Approximate values: calculated results with some random noise added.

System: the Si vacancy complexed with a P-on-Si substitution in zirconium silicate (ZrSiO4) (I4_1/amd) (remark: P_Si–v_Si can rearrange into a lower defect; the host may rearrange around v_Si(-1); v_Si can rearrange into a lower defect); functional: approximate PBE0; E_bind (P_Si^• + V_Si′ -> (P_Si–V_Si)^×, energy cost of separating the pair): about 0.03 eV.
For the E_bind (O_i′′ + O_i^× -> (O_i–O_i)′′, energy cost of separating the pair) for the O self-interstitial complexed with the O self-interstitial in A-lanthana, the approximate r2SCAN value is -0.2 eV.
For the E_bind (Nb_Ti^• + V_Ti′′′′ -> (Nb_Ti–V_Ti)′′′, energy cost of separating the pair) of the Ti vacancy complexed with a Nb-on-Ti substitution in antiferrodistortive STO (remark: sensitive to the host's soft mode; the perfect host can distort, which the reference lacks; Nb_Ti–v_Ti can rearrange into a lower defect; v_Ti can rearrange into a lower defect), approximate HSE06 yields -0.2 eV.
When a N-on-O substitution complexed with a Li-on-Ga substitution in beta-gallium(III) oxide (C2/m) (remark: Li_Ga–N_O(+5) has rearranged away from the named sites; the host may rearrange around Li_Ga–N_O(+5); Li_Ga–N_O(+5) may not be converged) is treated with approximate PBE0, the E_bind (Li_Ga^• + N_O^•••• -> (Li_Ga–N_O)^•••••, energy cost of separating the pair) is about 3.57 eV.
For Sr on Zr's site next to interstitial H in monoclinic ZrO2 (P21/c), approximate HSE06 gives the E_bind (EF at midgap, energy cost of separating the pair) as 0.70 eV.
Turning to Ca on Y's site next to Ca on Y's site in cubic Y2O3 (Ia-3), the approximate PBE0 E_bind (Ca_Y′ + Ca_Y′ -> (Ca_Y–Ca_Y)′′, energy cost of separating the pair) amounts to -0.3 eV.
Within approximate HSE06, the E_bind (C_N′ + Si_B^• -> (C_N–Si_B)^×, energy cost of separating the pair) for a Si-on-B substitution complexed with a C-on-N substitution in boron nitride (BN) (F-43m) comes to about 0.9 eV.
Turning to the Al vacancy complexed with a Te-on-As substitution in B3 aluminum arsenide (remark: v_Al can rearrange into a lower defect), the approximate HSE06 E_bind (Te_As^• + V_Al′′′ -> (Te_As–V_Al)′′, energy cost of separating the pair) amounts to about 1.39 eV.
The E_bind (F_O^• + Sc_Mg^× -> (F_O–Sc_Mg)^•, energy cost of separating the pair) for a Sc-on-Mg substitution complexed with a F-on-O substitution in magnesium oxide (MgO) (Fm-3m), according to approximate HSE06, is 0.24 eV.
System: Al on Zr's site next to C on O's site in HfZrO4 (Pc, an ordered alloy); functional: approximate PBE0; E_bind (Al_Zr′ + C_O^• -> (Al_Zr–C_O)^×, energy cost of separating the pair): about 1.43 eV.
For reference, the approximate PBE0 E_bind (N_O^× + V_O^•• -> (N_O–V_O)^••, energy cost of separating the pair) for the O vacancy complexed with a N-on-O substitution in zircon (ZrSiO4) is about 0.8 eV.
For a H interstitial defect complexed with the N vacancy in hexagonal boron nitride, the E_bind (V_N^× + H_i′ -> (V_N–H_i)′, energy cost of separating the pair) at the approximate HSE06 level of theory is about 1.80 eV.
Property: E_bind (N_O′ + N_O^••••• -> (N_O–N_O)^••••, energy cost of separating the pair); system: a N-on-O substitution complexed with a N-on-O substitution in anatase titanium dioxide (I4_1/amd) (remark: a level of N_O–N_O may be missing); approximate r2SCAN value: about 4.38 eV.
